# Neural-network predictions (not simulated directly)

| compound | space group | theory | result |
|---|---|---|---|
| Rh (111) contact to ML WSSe (Se side down) | - | ML-r²SCAN+rVV10 | unrelaxed work of separation 1.23 J/m² |
| Ca6CoN5 | P6_3/mcm | ML-DFT-r2SCAN | hole mass 7.3 m_e |
| V5NbPt5(0 1 0) surface | C2/m | ML-RPBE | adsorption energy of H by RPBE -0.64 eV |
| TiTa3N6(3 0 -1) surface | P2_1/m | ML-DFT-r2SCAN | work function 4.67 eV |